According to ML-DD-RSH-CAM, the point defect I(Te) in ScSiTe₃ in P3̄1m, No. 162 (remark: further charges may be stable) has a (1+/0) charge transition level above the VBM of 1.22 eV.
At the ML-DFT-HSE06 level, the point defect F(S) in Ba₃Sb₂S₇ in C2/c, No. 15 (remark: further charges may be stable) shows a (1+/0) charge transition level above the VBM of 1.38 eV.
At the ML-r²SCAN+rVV10 level, a-Zr–Al–La–Nb–O (12.3 at.% Zr, 12.3 at.% Al, 8.3 at.% La, 3.3 at.% Nb and 63.8 at.% O) (remark: a learned potential made the glass) shows a dens. of 5.01 g/cm3.
According to ML-r²SCAN+rVV10 with HSE06 band edges, LuNbO₄(010) (C2/c) with a Nb(100) (Im3̄m) overlayer (remark: this method failed a lab check) has an Ec − EF at the interface of 0.70 eV.
At the ML-r²SCAN+rVV10 level, amorphous Sn73W18Ge9 oxide (remark: a learned potential made the glass) shows a dens. of 6.34 g/cm3.
At the ML-r²SCAN+rVV10 with HSE06 band edges level, the Ni(111)/SrMoO₄(112) (scheelite type) interface shows an Ec − EF at the interface of 1.06 eV.
According to ML-r²SCAN+U, BaCu2V2O8 in P-1 has an effective mass of electrons of 15.4 m₀.
At the ML-DFT-r2SCAN level, the (100) surface of GeIr in Pmma shows a vacuum work function of 4.89 eV.
At the ML-DFT-HSE06 level, GaAg(CO₃)₂ in C2/c, No. 15 shows a predicted electronic band gap of 4.50 eV.
According to ML-r²SCAN+rVV10, Zn₃Mo₂O₉(101) (P2₁/m) on NiO(100) (Fm3̄m) (remark: this method failed a lab check) has a work of separation of 0.88 J m-2.
At the ML-HSE06 + SOC level, the junction between Ga₀.₇₅In₀.₂₅As and Ga₀.₁₂₅In₀.₈₇₅As grown on InAs₀.₅₆₂₅P₀.₄₃₇₅(001) (remark: this method failed a lab check) shows a conduction band offset ΔEc (positive if lower in In₀.₂₅Ga₀.₇₅As) of -0.15 eV.
At the ML-r²SCAN+rVV10 level, amorphous Ge29Sb18Si7Se46 (remark: a learned potential made the glass) shows a dens. of 4.75 g/cm3.
At the ML-HSE06 + SOC level, the junction between Ga₀.₈₁₂₅Al₀.₁₈₇₅P and Al₀.₃₁₂₅Ga₀.₆₈₇₅As₀.₈₁₂₅Sb₀.₁₈₇₅ grown on In₀.₂₅Al₀.₇₅As(001) (remark: this method failed a lab check) shows a conduction band offset ΔEc (positive if lower in Al₀.₁₈₇₅Ga₀.₈₁₂₅P) of 0.28 eV.
According to an ML model of a learned potential, a-SiAsSe (atomic ratio Si:As:Se = 12:27:61) has a dens. of 3.77 g/cm3.
At the ML-r²SCAN+rVV10 level, amorphous As51Sb19Se30 (remark: a learned potential made the glass) shows a modulus of elasticity in tension of 22.7 GPa.
At the ML-DFT-HSE06 level, amorphous Al53Mg30Se17 oxide (remark: a learned potential made the glass) shows a predicted Eg (with band tails) of 4.77 eV.